crystal, symmetry, system, functional, result
C5H5ClN4, "Cmce, No. 64", -, ML-r2SCAN+rVV10, "directionally averaged lattice thermal conductivity κl at room temperature for a monoisotopic composition (Peierls–Boltzmann equation, r2SCAN) 1.8 W/m-K"
Ba7Ca2Zn4Hf4O21, "I-4m2, No. 119", temperature: 300, ML-r2SCAN meta-GGA, "directionally averaged lattice thermal conductivity κl at room temperature for a monoisotopic composition (Peierls–Boltzmann equation, r2SCAN) 1.9 W/m-K"
LiGa2PSe2, I-4m2, temperature: 300, ML-r2SCAN+rVV10, "directionally averaged lattice thermal conductivity κl at room temperature for a monoisotopic composition (Peierls–Boltzmann equation, r2SCAN) 23 W/m-K"
Rb2Pb2O3, "I2_13, No. 199", at 300 K, ML-r2SCAN+rVV10, lattice thermal conductivity κl in the absence of isotopic disorder 1.2 W/m-K
InWO4, "C2/m, No. 12", at 300 K, ML-r2SCAN meta-GGA, lattice thermal conductivity κl in the absence of isotopic disorder 13 W/m-K
YNi2SbO6, R3, at 300 K, ML-r2SCAN+U, lattice thermal conductivity κl in the absence of isotopic disorder 9 W/m-K
Sr2ZnAsN, Cmc21, at 300 K, ML-r2SCAN+rVV10, lattice thermal conductivity κl in the absence of isotopic disorder 4 W/m-K
Ba15Cu8CdW8O48, P-4m2, at 300 K, ML-r2SCAN+U, lattice thermal conductivity κl in the absence of isotopic disorder 2.1 W/m-K
NaFeS2, "I-42d, No. 122", at 300 K, ML-r2SCAN meta-GGA, lattice thermal conductivity κl in the absence of isotopic disorder 2.1 W/m-K
Na2Cu2HfSe4, "P2_13, No. 198", at 300 K, ML-r2SCAN meta-GGA, lattice thermal conductivity κl in the absence of isotopic disorder 0.5 W/m-K
MoTe2O7, "P2_1/c, No. 14", at 300 K, ML-r2SCAN meta-GGA, lattice thermal conductivity κl in the absence of isotopic disorder 1.4 W/m-K
AgZnGaSe3, "I-42d, No. 122", temperature: 300, ML-r2SCAN+rVV10, "directionally averaged lattice thermal conductivity κl at room temperature for a monoisotopic composition (Peierls–Boltzmann equation, r2SCAN) 1.5 W/m-K"
YSbSe4, Cm, -, ML-r2SCAN+rVV10, "directionally averaged lattice thermal conductivity κl at room temperature for a monoisotopic composition (Peierls–Boltzmann equation, r2SCAN) 2.0 W/m-K"
ordered MnZn0.5Hg0.5Se2, "P-43m, No. 215", at 300 K, ML-r2SCAN+rVV10, lattice thermal conductivity κl in the absence of isotopic disorder 1.9 W/m-K
RbAgPdS5, "P2_1/m, No. 11", -, ML-r2SCAN meta-GGA, "directionally averaged lattice thermal conductivity κl at room temperature for a monoisotopic composition (Peierls–Boltzmann equation, r2SCAN) 0.8 W/m-K"
ordered Ag2Mg0.5Zn0.5GeS4, "C2, No. 5", at 300 K, ML-r2SCAN meta-GGA, lattice thermal conductivity κl in the absence of isotopic disorder 0.6 W/m-K